Note: every value here is a machine-learned estimate of the named method's result; none was calculated or measured. Some random noise has been added.

For a system consisting of the first-neighbour pair formed by an extra Ag atom between lattice sites and Ga substituting for In in zinc-blende InP, the ML-predicted HSE06 pair dissociation energy (energy needed to split the neutral pair into isolated neutral defects) is 0.25 eV.
For reference, the ML-predicted HSE06 pair binding energy for a single Te atom replacing O and the Ti_i defect in adjacent positions in the Hf0.5Zr0.5O2 in hafnia's polar orthorhombic form, with Hf and Zr in alternate (001) planes lattice (remark: all defects neutral) is 0.87 eV.
For the nearest-neighbour pair of Be substituting for Zn and interstitial Fe in zinc-blende ZnS (remark: all defects neutral), ML-predicted HSE06 gives the binding energy as 0.9 eV.
The ML-predicted HSE06 complex binding energy (sum of the two neutral formation energies minus that of the neutral pair) for the first-neighbour pair formed by interstitial Nb and Ni at a site normally held by Sc in bixbyite Sc2O3 is about 4.7 eV.
Turning to the P_Zn substitutional defect in the first coordination shell of As substituting for O in ZnO (P63mc) (remark: all defects neutral), the ML-predicted HSE06 pairwise binding energy amounts to 2.62 eV.
ML-predicted HSE06 defect binding energy (pair and separate parts all uncharged, positive means bound) for the Bi-on-Si substitution immediately neighbouring P at a site normally held by Si in 3C-SiC: about 1.0 eV.
For reference, the ML-predicted HSE06 defect-defect binding energy for the 1NN complex of a single O interstitial with a single Fe interstitial in β-Si3N4 (remark: all defects neutral) is 4.1 eV.
If you need the neutral-pair binding energy (positive when the pair is more stable than its separate neutral parts) for one Zn atom in an interstitial position directly beside a single W atom replacing Zn in ZnSe, ML-predicted HSE06 gives 0.45 eV.
The ML-predicted HSE06 data give the pair binding strength (energy by which the neutral pair lies below its separate neutral constituents) for the 1NN complex of Ba on the Ti sublattice with the Mo interstitial in anatase TiO2 as 5.03 eV.
Applied to diamond containing an interstitial Fe atom and Hf on the C sublattice as nearest neighbours, ML-predicted HSE06 gives the binding energy (cost of moving the two defects far apart, all species neutral) as about 3.03 eV.
The value we adopt for the ML-predicted HSE06 neutral-state binding energy of the nearest-neighbour pair of interstitial Co and an interstitial Zr atom in In2O3 is 0.2 eV.
For a defect pair in monolayer WSe2 with a single Ta adatom next to an added Nb atom on top of the layer, the complex binding energy (sum of the two neutral formation energies minus that of the neutral pair) at the ML-predicted HSE06 level of theory is 2.0 eV.
Based on ML-predicted HSE06, the binding energy (drop in energy from two distant neutral defects to one neutral pair) for Mo at an interstitial site in the first coordination shell of the Al-on-Hf substitution in hafnon, HfSiO4 is estimated at 6.9 eV.
